| Formula | Symmetry | System | Method | Result |
|---|---|---|---|---|
| KGdTe₂O₈ | C2/c | - | ML-r²SCAN | VB1–VB2 splitting in the spin channel of the VBM 0.00 eV |
| CoHgSn₂ | Pmmn | - | ML-r²SCAN | imaginary dielectric function ε_2 (interband only) at 1 eV 36 |
| YCoNiGa2 | I-4m2 | - | ML-r²SCAN | volume-normalized absorption cross section of a small nanosphere in water (400–700 nm) 22 μm²/μm³ |
| CdIn₆Bi | C2/m | - | ML-r²SCAN | electronic density of states at the Fermi level N(E_F) 0.43 per eV per atom |
| Ba₂CoSbO₆ | C2/m | - | ML-r²SCAN+U | vibrational free energy at 50 K 55 meV/atom |
| AgRhGe₂O₆ | C2/c | at 300 K | ML-r²SCAN+U | κ_ph 3.2 W m-1 K-1 |
| Ca3Mg10In2S4O12 | P2/m | - | ML-r²SCAN | vibrational energy at 0 K 59 meV/atom |
| LaAl₄ZnGe₄ | Cmm2 | - | ML-r²SCAN | product of bulk resistivity and mean free path (ρ_0λ) along the optimal axis 17 ×10⁻¹⁶ Ω m² |